{"compound": "Sr4Sb2O", "space_group": "I4/mmm", "system": "antimony on the oxygen site (SbO), under the most favorable growth conditions for the defect", "method": "ML-r2SCAN+rVV10 with HSE06 band edges", "remark": "further charges may be stable", "formation energy with Fermi level in mid gap [eV]": 3.44}
{"compound": "MgSiAs2", "space_group": "I-42d", "system": "interstitial Si, in the growth that favours it most", "method": "ML-r2SCAN with HSE06 band edges", "remark": "further charges may be stable", "formation energy with Fermi level in mid gap [eV]": 3.39}
{"compound": "HgZn3Te4", "space_group": "Pmn2_1", "system": "hydrogen in an interstitial position (H_i), under the most favorable growth conditions for the defect", "method": "ML-r2SCAN+rVV10 with HSE06 band edges", "remark": "further charges may be stable", "formation energy with Fermi level in mid gap [eV]": 2.01}
{"compound": "Ag2ZnSnS4", "space_group": "I-4", "system": "Sb on Sn's site, in the growth that favours it most", "method": "ML-r2SCAN with HSE06 band edges", "remark": "further charges may be stable", "formation energy with Fermi level in mid gap [eV]": 0.64}
{"compound": "HfTiO4", "space_group": "P-1", "system": "nitrogen in an interstitial position (N_i)", "method": "an ML model of the study of a defect (r2SCAN, against HSE06's band edges)", "remark": "further charges may be stable", "defect's formation energy in mid-gap, under the growth that favours it [eV]": 5.40}
{"compound": "ZnP2O6", "space_group": "C2/c", "system": "F on O's site, in the growth that favours it most", "method": "ML-r2SCAN with HSE06 band edges", "remark": "further charges may be stable", "formation energy with Fermi level in mid gap [eV]": 0.61}
{"compound": "La3YO6", "space_group": "Ia-3", "system": "chlorine replacing oxygen (ClO), under the most favorable growth conditions for the defect", "method": "ML-r2SCAN with HSE06 band edges", "remark": "further charges may be stable", "formation energy with Fermi level in mid gap [eV]": -0.14}
{"compound": "La17O21N3", "space_group": "P1", "system": "oxygen self-interstitial (O_i), under the most favorable growth conditions for the defect", "method": "ML-r2SCAN with HSE06 band edges", "remark": "further charges may be stable", "formation energy with Fermi level in mid gap [eV]": 0.58}
{"compound": "PbTiO3", "space_group": "I4/m", "system": "antimony replacing lead (SbPb), under the most favorable growth conditions for the defect", "method": "ML-r2SCAN with HSE06 band edges", "remark": "further charges may be stable", "formation energy with Fermi level in mid gap [eV]": -0.19}
{"compound": "Ti2Fe4GaAs", "space_group": "P4/mmm", "system": "interstitial Fe, in the growth that favours it most", "method": "ML-r2SCAN with HSE06 band edges", "remark": "further charges may be stable", "formation energy with Fermi level in mid gap [eV]": 4.10}
{"compound": "Mg3SeO6", "space_group": "C2/c", "system": "nitrogen replacing oxygen (NO), under the most favorable growth conditions for the defect", "method": "ML-r2SCAN with HSE06 band edges", "remark": "further charges may be stable", "formation energy with Fermi level in mid gap [eV]": 4.80}
{"compound": "La2Si2O7", "space_group": "P-1", "system": "fluorine replacing oxygen (FO)", "method": "an ML model of the study of a defect (r2SCAN, against HSE06's band edges)", "remark": "further charges may be stable", "defect's formation energy in mid-gap, under the growth that favours it [eV]": 0.15}
{"compound": "CdTe", "space_group": "P6_3mc", "system": "hydrogen in an interstitial position (H_i)", "method": "an ML model of the study of a defect (r2SCAN, against HSE06's band edges)", "remark": "further charges may be stable", "defect's formation energy in mid-gap, under the growth that favours it [eV]": 1.97}
{"compound": "PtGeIr2S4", "space_group": "Cc", "system": "Pt vacancy, in the growth that favours it most", "method": "ML-r2SCAN+rVV10 with HSE06 band edges", "remark": "further charges may be stable", "formation energy with Fermi level in mid gap [eV]": 0.84}
{"compound": "Sr2TiO3F2", "space_group": "P4/nmm", "system": "Al on Ti's site, in the growth that favours it most", "method": "ML-r2SCAN with HSE06 band edges", "remark": "further charges may be stable", "formation energy with Fermi level in mid gap [eV]": 0.06}
{"compound": "Ba2Li5Ca3As5", "space_group": "P-62m", "system": "lithium monovacancy (VLi), under the most favorable growth conditions for the defect", "method": "ML-r2SCAN+rVV10 with HSE06 band edges", "remark": "further charges may be stable", "formation energy with Fermi level in mid gap [eV]": 0.13}
{"compound": "NaLi2LaBi2", "space_group": "P-3m1", "system": "hydrogen in an interstitial position (H_i)", "method": "an ML model of the study of a defect (r2SCAN+rVV10, against HSE06's band edges)", "remark": "further charges may be stable", "defect's formation energy in mid-gap, under the growth that favours it [eV]": 0.96}
{"compound": "Sr2VN3", "space_group": "C2/c", "system": "Si on V's site, in the growth that favours it most", "method": "ML-r2SCAN with HSE06 band edges", "remark": "further charges may be stable", "formation energy with Fermi level in mid gap [eV]": 0.28}
{"compound": "Ra3Al2F12", "space_group": "Pnnm", "system": "interstitial Al, in the growth that favours it most", "method": "ML-r2SCAN with HSE06 band edges", "remark": "further charges may be stable", "formation energy with Fermi level in mid gap [eV]": 0.68}
{"compound": "Cu6TaNbSe8", "space_group": "F-43m", "system": "manganese replacing niobium (MnNb), under the most favorable growth conditions for the defect", "method": "ML-r2SCAN with HSE06 band edges", "remark": "further charges may be stable", "formation energy with Fermi level in mid gap [eV]": 0.30}
{"compound": "LiAlCl4", "space_group": "P2_1/c", "system": "sodium in an interstitial position (Na_i)", "method": "an ML model of the study of a defect (r2SCAN, against HSE06's band edges)", "remark": "further charges may be stable", "defect's formation energy in mid-gap, under the growth that favours it [eV]": -0.23}
{"compound": "YB3O6", "space_group": "Ibam", "system": "Si on B's site, in the growth that favours it most", "method": "ML-r2SCAN with HSE06 band edges", "remark": "further charges may be stable", "formation energy with Fermi level in mid gap [eV]": 1.19}
{"compound": "Ca2SiO4", "space_group": "I4/mmm", "system": "interstitial Li", "method": "an ML model of the study of a defect (r2SCAN, against HSE06's band edges, with one trapped carrier's self-interaction removed)", "remark": "further charges may be stable", "defect's formation energy in mid-gap, under the growth that favours it [eV]": 1.87}
{"compound": "CaZrN2", "space_group": "P4/nmm", "system": "interstitial Zr, in the growth that favours it most", "method": "ML-r2SCAN with HSE06 band edges", "remark": "further charges may be stable", "formation energy with Fermi level in mid gap [eV]": 1.25}
{"compound": "Ra2NH", "space_group": "P-3m1", "system": "O on H's site, in the growth that favours it most", "method": "ML-r2SCAN with HSE06 band edges", "remark": "further charges may be stable", "formation energy with Fermi level in mid gap [eV]": 0.24}
{"compound": "K3NbSe4", "space_group": "Pnma", "system": "arsenic replacing selenium (AsSe), under the most favorable growth conditions for the defect", "method": "ML-r2SCAN+rVV10 with HSE06 band edges", "remark": "further charges may be stable", "formation energy with Fermi level in mid gap [eV]": 1.12}
{"compound": "Ba4PtGe2O10", "space_group": "Cmce", "system": "Ge on Pt's site, in the growth that favours it most", "method": "ML-r2SCAN with HSE06 band edges", "remark": "further charges may be stable", "formation energy with Fermi level in mid gap [eV]": 0.35}
{"compound": "KAs4O6At", "space_group": "Pccm", "system": "astatine self-interstitial (At_i), under the most favorable growth conditions for the defect", "method": "ML-r2SCAN with HSE06 band edges", "remark": "further charges may be stable", "formation energy with Fermi level in mid gap [eV]": 2.42}
{"compound": "Li2TaNbO6", "space_group": "R3", "system": "chlorine replacing oxygen (ClO), under the most favorable growth conditions for the defect", "method": "ML-r2SCAN with HSE06 band edges", "remark": "further charges may be stable", "formation energy with Fermi level in mid gap [eV]": 0.76}
{"compound": "HgCdSe2", "space_group": "P-4m2", "system": "copper in an interstitial position (Cu_i)", "method": "an ML model of the study of a defect (r2SCAN+rVV10, against HSE06's band edges)", "remark": "further charges may be stable", "defect's formation energy in mid-gap, under the growth that favours it [eV]": 0.23}
{"compound": "BaNd2S4", "space_group": "Pnma", "system": "phosphorus replacing sulfur (PS)", "method": "an ML model of the study of a defect (r2SCAN+rVV10, against HSE06's band edges)", "remark": "further charges may be stable", "defect's formation energy in mid-gap, under the growth that favours it [eV]": 1.37}
{"compound": "Mg2TiSn(SO4)6", "space_group": "R3", "system": "scandium replacing magnesium (ScMg), under the most favorable growth conditions for the defect", "method": "ML-r2SCAN with HSE06 band edges", "remark": "further charges may be stable", "formation energy with Fermi level in mid gap [eV]": 0.07}